Machine-learning estimates, not calculations

We ran ML-predicted HSE06 on a substitutional aluminum impurity at the hafnium site paired with a substitutional sodium impurity at the hafnium site (AlHf–NaHf) in monoclinic HfO<sub>2</sub> in P2<sub>1</sub>/c and found that its binding energy (positive if they attract) (Al_Hf(-1) + Na_Hf(0) → Al_Hf–Na_Hf(-1)) is 1.35 eV.
We ran ML-HSE06 on a substitutional lutetium impurity at the aluminum site paired with a substitutional tin impurity at the aluminum site (LuAl–SnAl) in α-Al<sub>2</sub>O<sub>3</sub> and found that its binding energy (positive if they attract) (between neutral defects) is 0.16 eV.
When Pd on Si's site next to interstitial O in 4H-SiC in P63mc is calculated with ML-HSE06, the binding energy (positive if they attract) (Pd_Si(0) + O_i(0) → Pd_Si–O_i(0)) is 1 eV.